Surrogate-model predictions

The Al_Si-Mg_Hf associate in zircon-type HfSiO4 was studied in estimated DFT-HSE06, where its pairing energy for E_F = E_v + E_g/2 (energy cost of separating the pair) equals -0.74 eV.

Within estimated DFT-HSE06, the Ga_Si-Zn_Si associate in 4H-SiC is found to have a pairing energy for (Ga_Si-Zn_Si) (q = -2) formed from Ga_Si (q = -1) + Zn_Si (q = -1) (energy cost of separating the pair) of -0.34 eV.

C on W's site next to Zr on W's site in 2H-WS2 (P63/mmc) was studied in ML-DFT-HSE06 (remark: shallow levels aren't counted), where its ε(−/2−) − E_v equals 0.69 eV.

Within ML-predicted DFT-HSE06, the Cl_i-Li_i associate in β-Ga2O3 (C2/m, no. 12) is found to have a pairing energy for (Cl_i-Li_i) (q = 0) formed from Cl_i (q = -1) + Li_i (q = +1) (energy cost of separating the pair) of 0.9 eV.

The P_O-Si_Ti associate in rutile (TiO2) was studied in ML-estimated DFT-HSE06 (remark: shallow levels aren't counted), where its ε(3+/−) − E_v equals 2.21 eV.

Li on Al's site next to Li on Al's site in alpha-Al2O3 (R-3c) was studied in ML-predicted DFT-HSE06, where its pairing energy for (Li_Al-Li_Al) (q = -1) formed from Li_Al (q = -1) + Li_Al (q = 0) (energy cost of separating the pair) equals 1.09 eV.

Within ML-predicted DFT-HSE06, the Cl_O-S_O associate in monoclinic ZrO2 (P21/c, no. 14) is found to have a pairing energy for Fermi level at the host's own trapped hole's level (energy cost of separating the pair) of -1.02 eV.

Within ML-predicted DFT-HSE06, the P_O-Y_Hf associate in monoclinic HfO2 is found to have a pairing energy for (P_O-Y_Hf) (q = +2) formed from P_O (q = +3) + Y_Hf (q = -1) (energy cost of separating the pair) of 1.01 eV.

The Br_N-v_N associate in Ga1 N1 was studied in surrogate DFT-HSE06 (remark: shallow levels aren't counted), where its ε(2+/+) − E_v equals 2.21 eV.

The B_Ga-C_Ga associate in Ga1 P1 was studied in ML-estimated DFT-HSE06, where its pairing energy for p-type limit, E_F = E_v (energy cost of separating the pair) equals 0.01 eV.

Within estimated DFT-r2SCAN, He diffusing interstitially in Rh is found to have a migration barrier of 0.42 eV.

The Pd_Si-Co_i associate in Si was studied in ML-estimated DFT-HSE06 (remark: shallow levels aren't counted), where its ε(0/−) − E_v equals 0.89 eV.

Within surrogate DFT-HSE06, C on In's site next to Na on In's site in bixbyite In2O3 (Ia-3) (remark: shallow levels aren't counted) is found to have an ε(+/0) − E_v of 0.7 eV.

Hf diffusing interstitially in Se1 Zn1 (singly positive) was studied in ML-predicted DFT-r2SCAN, where its migration barrier equals 1.53 eV.

Within ML-predicted DFT-r2SCAN, Pd migration by the vacancy mechanism in Au (Fm-3m) (fcc, on Au's site, paired with a vacancy of Au) is found to have a migration barrier of 0.91 eV.

The Fe_i-K_i associate in C (Fd-3m, no. 227) was studied in ML-predicted DFT-HSE06, where its pairing energy for (Fe_i-K_i) (q = 0) formed from Fe_i (q = -1) + K_i (q = +1) (energy cost of separating the pair) equals 2.09 eV.

Within estimated DFT-HSE06, Ge on Si's site next to Se on N's site in beta-Si3N4 (P63/m) (remark: shallow levels aren't counted) is found to have an E_c − ε(−/3−) of 0.17 eV.

Within ML-DFT-HSE06, Sc on Mo's site next to Si on Mo's site in 2H-MoS2 (P63/mmc) (remark: shallow levels aren't counted) is found to have an ε(−/2−) − E_v of 0.56 eV.

The P_Ga-Si_Ga associate in As1 Ga1 was studied in ML-predicted DFT-HSE06, where its pairing energy for n-type limit, E_F = E_c (energy cost of separating the pair) equals 0.19 eV.

Within ML-DFT-HSE06, the As_In-Sb_In associate in In1 P1 is found to have a pairing energy for n-type limit, E_F = E_c (energy cost of separating the pair) of 0.3 eV.

As on Y's site next to As on Y's site in cubic Y2O3 (Ia-3) was studied in ML-estimated DFT-HSE06 (remark: shallow levels aren't counted), where its ε(2−/4−) − E_v equals 4.66 eV.

Within surrogate DFT-HSE06, the Cl_N-Zn_Al associate in Al1 N1 is found to have a pairing energy for (Cl_N-Zn_Al) (q = -1) formed from Cl_N (q = 0) + Zn_Al (q = -1) (energy cost of separating the pair) of 0.82 eV.

The Ca_Si-Li_Si associate in α-quartz SiO2 was studied in estimated DFT-HSE06, where its pairing energy for p-type limit, E_F = E_v (energy cost of separating the pair) equals 2.66 eV.

Hf diffusing interstitially in F1 O1 Y1 (R-3m, no. 166) (rhombohedral, doubly positive) was studied in estimated DFT-r2SCAN, where its migration barrier equals 1.8 eV.

Within ML-DFT-HSE06, the Cd_Zr-P_Zr associate in Hf1 O4 Zr1 (Pc, no. 7) (ordered alloy) (remark: shallow levels aren't counted) is found to have an E_c − ε(2+/+) of 5.15 eV.

Ag migration by the vacancy mechanism in Sc2O3 (Ia-3) (bixbyite, on Sc's site, paired with a vacancy of Sc, charge -5) was studied in ML-estimated DFT-HSE06, where its migration barrier equals 2.23 eV.

Within ML-predicted DFT-HSE06, the F_As-Sc_In associate in CuAu-type InGaAs2 (ordered alloy) is found to have a pairing energy for neutral defects (energy cost of separating the pair) of 0.52 eV.

La on Zn's site next to interstitial Li in zinc-blende ZnS (F-43m) was studied in surrogate DFT-HSE06, where its pairing energy for neutral defects (energy cost of separating the pair) equals 1.15 eV.

Vacancy-assisted diffusion of substitutional F on O sites in O3 Sr1 Ti1 (I4/mcm, no. 140) (tetragonal, triply positive) was studied in ML-estimated DFT-r2SCAN, where its migration barrier equals 0.88 eV.

The Sb_Ge-Sc_Ge associate in tetragonal GeO2 was studied in estimated DFT-HSE06, where its pairing energy for (Sb_Ge-Sc_Ge) (q = 0) formed from Sb_Ge (q = +1) + Sc_Ge (q = -1) (energy cost of separating the pair) equals 0.48 eV.

The Ba_B-O_N associate in c-BN was studied in ML-predicted DFT-HSE06, where its pairing energy for p-type limit, E_F = E_v (energy cost of separating the pair) equals 1.01 eV.

Co diffusing interstitially in Mg1 O1 (doubly positive) was studied in ML-estimated DFT-r2SCAN, where its migration barrier equals 0.56 eV.